Surrogate-model predictions

1. monoclinic HfO2, complex of In at a Hf site and K replacing a Hf atom: ML-estimated HSE06 binding energy of the neutral pair 1.34 eV
2. diamond cubic Si (Fd-3m), substitutional As on the Si sublattice next to interstitial Na: estimated HSE06 energy gain upon As_Si(+1) + Na_i(+1) → As_Si–Na_i(+2) -0.46 eV
3. θ-Al2O3, In on Al's site next to Sn on Al's site: ML-HSE06 binding energy in the neutral charge state 0.04 eV
4. alpha-quartz SiO2 (P3221), Al_Si-H_i pair: ML-HSE06 binding energy (positive if they attract) (Al_Si(0) + H_i(+1) → Al_Si–H_i(+1)) 0.51 eV